Estimates, from a fitted model

ML-estimated band gap [eV]:
BaSiAg₂Se₄ (I4̄2m, tetragonal): 1.8
Tl₀.₄Rb₀.₆BiHf₂S₆ (P2₁/c, monoclinic): 1.3
Fe₃Bi₂CuTe₇: 0.19
Fe₁.₈₈Cr₁.₁₂O₄: 1.6
Ta₂PtS₆: 0.74
Ba₃Y₂P₄S₁₆: 3.4
Na₂Si₁.₈Sn₀.₂Se₅: 2.5
YRh₀.₁Pd₀.₉Bi: 0.11
Sr4Bi6S13: 1.1
InCuSe₁.₁S₀.₉: 1.2
AlCdPS: 2.7
Fe₂Si₀.₉₆Ge₀.₀₄O₄: 3.3
La₂V₂ClO₉: 3.4
CuHgInSe3: 0.9
In₀.₁₁Ga₀.₈₉Sb: 0.61
LiIn₀.₂₅Al₀.₇₅Te₂: 2.4